A fitted model's guesses for materials that may not exist:

## cubic SnSb2Se3S3 (P-43n)
ML-r²SCAN+rVV10 results
remark: without LO-TO splitting
ω_max(Γ): 313 1/cm